{"compound": "CaTiSiO5 (100) covered by Cu (111)", "method": "ML-r2SCAN+rVV10 with HSE06 band edges", "remark": "this method failed a lab check", "n-SBH [eV]": 0.6}
{"compound": "triclinic Hg3As4O12Br2", "space_group": "P-1, triclinic", "method": "ML-r2SCAN+rVV10", "estimated electronic band gap [eV]": 1.6}
{"compound": "monolayer SnSe2 on Hf(10-10)", "method": "ML-r2SCAN+rVV10 with HSE06 band edges", "remark": "this method failed a lab check", "n-SBH [eV]": 0.3}
{"compound": "Ca2N/SnSe2 monolayer", "method": "ML-r2SCAN+rVV10", "unrelaxed interfacial cleavage energy [J/m^2]": 2.7}